Estimates, from a fitted model

# ML-estimated highest phonon frequency [cm⁻¹]
CuTb2S4: 350
hexagonal V3Cu2TeO6 [P-62m, #189]: 675
Ca0.25Ba0.75H2O2: 3751
Zn2CaWO6: 828
Nd3Al4Ge4: 335
Ba2PbSO6: 1054
Cs2Re3Sn4I3: 225
B1.7Mo5P1.3: 590
Ti2.82Ge0.18O5: 759
La2Ni2O7: 666
KTa(SiO3)3: 1161
Rb2Ti3In2O10: 838
YFe3(BO3)4: 1300
GaH1.86Se0.1N0.02: 2205
Cs2LiO(CN)6: 2426
SmPdSe: 196
TiPdCl6: 400
Li3Fe(SbO4)2: 783
BiTe3Ge: 255
tetragonal Rb3OsO8 [I-42m, #121]: 906
La6Ti3O14: 766
OBr: 718
Eu3CaRuO6: 576
ZrZn2Re2NiO12: 941